Estimates, from a fitted model

# ML-estimated band gap [electron volts]
Ni0.06S0.94 is 1.90
Li0.4BiTl0.6SeS is 0.58
CdAg2(ZrS3)2 is 1.62
Rb2YPd3Se6 is 1.08
I4/mmm PPbBrO2 is 3.47
Cs4Nb3AsF24 is 5.49
Te2Au2O7 is 1.67
Se2P2O9 is 4.88